Surrogate-model predictions for known or invented materials.

Task: estimate the ML-HSE06 result for the O vacancy (V_O) in La2Zr2O7 [Fd-3m, #227] (remark: further charges may be stable).
Answer: (+1/0) donor level above the valence band 4.40 eV

Task: estimate the ML-HSE06 result for a H interstitial defect (H_i) in Nb2O5 [C2/c, #15] (remark: further charges may be stable).
Answer: (+1/0) donor level above the valence band 3.73 eV

Task: estimate the ML-HSE06 result for a Sb antisite on the O site (Sb_O) in Ba4SbAsO [I4mm, #107] (remark: further charges may be stable).
Answer: (+1/0) donor level above the valence band 0.70 eV

Task: estimate the ML-HSE06 result for a Sb antisite on the In site (Sb_In) in InGaSb2 [P-4m2, #115] (remark: further charges may be stable).
Answer: (+1/0) donor level above the valence band 0.43 eV

Task: estimate the ML-r2SCAN with HSE06 band edges result for Mg replacing Ge (Mg_Ge) in Cu2HgGeSeS3 [Cm, #8] (remark: further charges may be stable).
Answer: (+1/0) donor level above the valence band 0.15 eV

Task: estimate the ML-HSE06 result for La vacancy in LaSF [P4/nmm] (remark: further charges may be stable).
Answer: (+1/0) donor level above the valence band 0.77 eV

Task: estimate the ML-HSE06 result for Mg on La's site in NaLaTe2 [Pnma] (remark: further charges may be stable).
Answer: (+1/0) donor level above the valence band 0.33 eV

Task: estimate the ML-HSE06 result for Mo replacing As (Mo_As) in NASICON-type NaHf2(AsO4)3 (remark: further charges may be stable).
Answer: (+1/0) donor level above the valence band 4.00 eV

Q: What does ML-HSE06 give for F replacing Se (F_Se) in Mg3PtSe2S3 [Cc, #9] (remark: further charges may be stable)?
A: The (+1/0) donor level above the valence band is 0.87 eV.

Task: estimate the ML-r2SCAN with HSE06 band edges result for Sn replacing As (Sn_As) in Ca3AsP2 [P-62m, #189] (remark: further charges may be stable).
Answer: (+1/0) donor level above the valence band 0.10 eV

Q: What does ML-HSE06 give for Pd replacing O (Pd_O) in LuVO4 [I4_1/a, #88] (remark: further charges may be stable)?
A: The (+1/0) donor level above the valence band is 2.76 eV.

Q: What does ML-r2SCAN+rVV10 with HSE06 band edges give for Cr replacing Mg (Cr_Mg) in MgCd2Se3 [Cc, #9] (remark: further charges may be stable)?
A: The (+1/0) donor level above the valence band is 0.91 eV.

Q: What does ML-DD-RSH-CAM give for a Na self-interstitial (Na_i) in Na4Li2TeP3Se2S6 [C2/m, #12] (remark: further charges may be stable)?
A: The (+1/0) donor level above the valence band is 2.52 eV.

Task: estimate the ML-HSE06 result for N on O's site in SnSiO4 [Cmmm] (remark: further charges may be stable).
Answer: (+1/0) donor level above the valence band 0.38 eV

Q: What does ML-HSE06 give for a Si antisite on the N site (Si_N) in Si21C3N32 [P-3m1, #164] (remark: further charges may be stable)?
A: The (+1/0) donor level above the valence band is 2.95 eV.

Q: What does ML-r2SCAN give for a P antisite on the Y site (P_Y) in YP [F-43m, #216] (remark: further charges may be stable)?
A: The (+1/0) donor level above the valence band is 1.11 eV.